Output of a DFT surrogate (not simulated directly).

crystal, space group, method, Drude plasma energy ħΩ_p [eV]
Sc₈PtSb₅, #82, ML-r2SCAN+rVV10, 1.3